Machine-learning estimates, not calculations

Formula; Theory; Remark; Result
molybdenum diboride (10-11) (R-3m) on top of NaMgAs(101) (P4/nmm); ML-r2SCAN+rVV10; this method failed a lab check: work of separation; work of separation (WoS) 1.5 J/m²
Pm-3m ScAl3(111) on Fm-3m ThN(111); ML-r2SCAN+rVV10; -; work of separation (WoS) 2.61 J/m²
ruthenium monosilicide (100) (P213) on top of SiC2N4(100) (Pn-3m); ML-r2SCAN+rVV10; -; work of separation (WoS) 1.76 J/m²
bismuth(0001) (R-3m) on top of chromium(100) (Im-3m); ML-r2SCAN+rVV10; -; work of separation (WoS) 1.49 J/m²
Pca21 Bi2MoO6(100) on Aem2 Bi2TeO5(100); ML-r2SCAN+rVV10; -; work of separation (WoS) 0.53 J/m²
R-3c LaAlO3(11-20) on Ia-3 Lu2O3(110); ML-r2SCAN+rVV10; -; work of separation (WoS) 1.81 J/m²
xenon(110) (Fm-3m) on top of gadolinium tantalate (010) (P2/c); ML-r2SCAN+rVV10; -; work of separation (WoS) 0.15 J/m²
barium titanate (100) (P4mm) on top of CaZn2P2(0001) (P-3m1); ML-r2SCAN+rVV10; -; work of separation (WoS) 0.89 J/m²
Ca3AsN(110) (Pnma) on top of BaPdS2(010) (Cmcm); ML-r2SCAN+rVV10; -; work of separation (WoS) 0.91 J/m²
V(110) on GaN(10−10) (wurtzite structure); ML-r2SCAN+rVV10; this method failed its lab check; interfacial cleavage energy 3.35 J/m²
PtCoO2(01-12) (R-3m) on top of Ti3InN(100) (Pm-3m); ML-r2SCAN+rVV10; -; work of separation (WoS) 3.77 J/m²
zirconium monosilicide (001) (Cmcm) on top of BaAg5(0001) (P6/mmm); ML-r2SCAN+rVV10; -; work of separation (WoS) 2 J/m²
F-43m AlSb(110) on Cc Cu2SiSe3(010); ML-r2SCAN+rVV10; -; work of separation (WoS) 0.67 J/m²
rubidium fluoride (100) (Fm-3m) on top of cadmium telluride (110) (F-43m); ML-r2SCAN+rVV10; -; work of separation (WoS) 0.26 J/m²
P63/mmc Pr(0001) on I4/m Ti4O5(101); ML-r2SCAN+rVV10; -; work of separation (WoS) 2.94 J/m²
PdCoO2(0001) (R-3m) on top of NbIr3(110) (Pm-3m); ML-r2SCAN+rVV10; -; work of separation (WoS) 4.93 J/m²
tetraindium tritelluride (010) (Pnnm) on top of gallium antimonide (110) (F-43m); ML-r2SCAN+rVV10; -; work of separation (WoS) 0.47 J/m²
P-3m1 Ta2C(0001) on Pnma PtSi(101); ML-r2SCAN+rVV10; -; work of separation (WoS) 4.4 J/m²
P4/mmm TiAlN2(001) [rock salt (100)] on P63/mmc AgCoO2(10-10); ML-r2SCAN+rVV10; this method failed a lab check: work of separation; work of separation (WoS) 2.43 J/m²
Pt3Sn(111) on BaO-terminated barium titanate (001) (cubic perovskite structure); ML-r2SCAN+rVV10; this method failed a lab check: a work of adhesion's change between two substrates; interfacial cleavage energy 0.86 J/m²
Pnma Ni2Si(101) on R-3m Bi2Te3(0001); ML-r2SCAN+rVV10; this method failed a lab check: work of separation; work of separation (WoS) 1.22 J/m²
I41/amd WB(001) on P21/m ZrTe3(001); ML-r2SCAN+rVV10; -; work of separation (WoS) 0.91 J/m²
titanium ditelluride (0001) (P-3m1) on top of Pd3Sn(111) (Pm-3m); ML-r2SCAN+rVV10; -; work of separation (WoS) 1.09 J/m²
titanium aluminide (110) (P4/mmm) on top of platinum tetrafluoride (010) (Fdd2); ML-r2SCAN+rVV10; this method failed a lab check: work of separation; work of separation (WoS) 5.58 J/m²